Surrogate-model predictions

Ca (110)/ThRh3 (110) / ML-estimated r2SCAN+rVV10 / work of separation: 3.4 J/m2
Fm-3m NaI(100) on Fd-3m Gd2Ti2O7(100) / ML-estimated r2SCAN+rVV10 / work of separation: 0.41 J/m2
Cd (0001)/MgO (001) (rock salt structure) / ML-estimated r2SCAN+rVV10 (remark: this method failed a lab check: a work of adhesion's change between two substrates) / work of separation: 0.45 J/m2
P6/mmm SrPd5(10-10) on P6/mmm ThNi2(0001) / ML-estimated r2SCAN+rVV10 / work of separation: 4.07 J/m2
Ta (100)/NbGe2 (10-10) / ML-estimated r2SCAN+rVV10 / work of separation: 4.22 J/m2
HfMo2 (100)/MnAs (10-10) / ML-estimated r2SCAN+rVV10 / work of separation: 3.12 J/m2
I4/mmm TaNi2(110) on Fm-3m Co2MnSi(110) / ML-estimated r2SCAN+rVV10 / work of separation: 4.48 J/m2
Mo5Si3 (110)/hexagonal MoS2 (0001) / ML-estimated r2SCAN+rVV10 (remark: this method failed a lab check: work of separation) / work of separation: 1.03 J/m2
Pt (110)/ErAs (100) / ML-estimated r2SCAN+rVV10 / work of separation: 3.38 J/m2
CdTe (111)A/NiCl2 (0001) / ML-estimated r2SCAN+rVV10 / work of separation: 0.26 J/m2
Ra (100)/ScB12 (100) / ML-estimated r2SCAN+rVV10 / work of separation: 2.13 J/m2
Nb3Sn (100)/Ag (100) / ML-estimated r2SCAN+rVV10 / work of separation: 2.59 J/m2
Fe3Al (110)/PtGe2 (110) / ML-estimated r2SCAN+rVV10 / work of separation: 2.53 J/m2
Ba2CaWO6 (001)/AlO2H (100) / ML-estimated r2SCAN+rVV10 / work of separation: 1.19 J/m2
P21/c Co2Al9(001) on Fd-3m NdMg2(100) / ML-estimated r2SCAN+rVV10 / work of separation: 2.68 J/m2
TiSe2 (0001)/Li3PO4 (100) / ML-estimated r2SCAN+rVV10 (remark: this method failed a lab check: work of separation) / work of separation: 0.29 J/m2
Im-3m Na(110) on R-3m PtCoO2(11-20) / ML-estimated r2SCAN+rVV10 / work of separation: 1.61 J/m2
Im-3m Li(111) on R-3m CaCN2(11-20) / ML-estimated r2SCAN+rVV10 (remark: this method failed a lab check: work of separation) / work of separation: 0.9 J/m2
Ti3InN (100)/GaGeTe (0001) / ML-estimated r2SCAN+rVV10 (remark: this method failed a lab check: work of separation) / work of separation: 1.12 J/m2
Ni (111)/OsB2 (110) (ruthenium diboride structure) / ML-estimated r2SCAN+rVV10 (remark: this method has passed no lab check, and failed one on pairs that react) / work of separation: 4.12 J/m2
ScGe (010)/Ti5Si3 (10-11) / ML-estimated r2SCAN+rVV10 / work of separation: 2.69 J/m2
ScRh3 (111)/PtTe (0001) / ML-estimated r2SCAN+rVV10 / work of separation: 2.04 J/m2
Fd-3m YPt2(100) on I4/mcm Mo2B(001) / ML-estimated r2SCAN+rVV10 / work of separation: 3.94 J/m2
LaSb (100)/ZnSnO3 (11-20) / ML-estimated r2SCAN+rVV10 (remark: this method failed a lab check: work of separation) / work of separation: 1.7 J/m2